These calculated values have been blurred a little, so none is exact.

Modelling a (112̄1) grain boundary in ruthenium doped interstitially with sulfur at position 1 with approximate HSE06 (Ansatz, on a learned potential's structure, coarse mesh), one finds that the segregation energy per defect is -1.54 eV.
With the approximate DFT (r2SCAN) functional, the minimum energy found with respect to the nearest pair for charge -3 and defect–defect distance 4.2 Å for a nearest-neighbor Y_Hf–C_O pair in HfZrO₄ (HZO) (Pc, alloy with ordered site occupancy) works out to -0.57 eV.
Evaluating the electron injection barrier shift for S substituting for Si in the film (site 6, 7 Ti and 2 Si neighbors) of the amorphous Ti₀.₅₀Si₀.₅₀/Si contact (wide sample 3) with approximate HSE06+SOC gives 0.0 eV.
In the approximate HSE06+SOC description of AlAs₀.₆₈₇₅Sb₀.₃₁₂₅/AlAs₀.₄₃₇₅Sb₀.₅₆₂₅, (001) orientation, at the in-plane lattice constant of InP, the conduction band offset Ec(second layer) − Ec(first layer) is 0.04 eV.
With exchange and correlation described by approximate DFT (r2SCAN), the rigid work of separation for the crystalline MoTaC₂/amorphous HfO₂ interface (remark: a learned potential made the glass) is about 2.3 J m-2.
In this work, the complex binding energy for neutral defects (positive = bound) for a nearest-neighbor C_Si–C_Si pair in β-silicon nitride at the approximate hybrid DFT (HSE06) level is -0.21 eV.
Turning to indium hopping between interstitial positions in zinc-blende ZnS (singly positive), the approximate DFT (r2SCAN) barrier to long-range migration in three dimensions amounts to about 0.83 eV.
Approximate hybrid DFT (HSE06) | a nearest-neighbor Feᵢ–In_Si pair in diamond cubic silicon | complex binding energy for EF at the CBM (positive = bound) | about 0.82 eV
What does approximate DFT (r2SCAN) give for the conduction band offset Ec(AlN) − Ec(GaN) of the junction between the AlN layer and the underlying (0001)-oriented GaN? about 1.58 eV.
The approximate DFT (r2SCAN) value of the (+/0) level relative to the valence band maximum for C on O's site next to interstitial H in alpha-Al2O3 (R-3c) is 1.2 eV.
In approximate r²SCAN with HSE06 band edges, the p-type SBH associated with Tm on CdSe(101̄0) (remark: this method failed a lab check: a barrier's change between two contacts on one III–V crystal; this method failed a lab check: a barrier's change between two nitrides or other such compounds on Si or Ge; 4f levels left out) is about 1.8 eV.
The impurity-vacancy binding energy (positive for attraction) for vacancy-assisted diffusion of substitutional zirconium on tantalum sites in bcc tantalum, according to approximate DFT (r2SCAN), is about 0.52 eV.
Note on a nearest-neighbor Ti_Mo–Cl_S pair in 2H-molybdenum disulfide: complex binding energy for neutral defects (positive = bound) with approximate hybrid DFT (HSE06) is 1.51 eV.
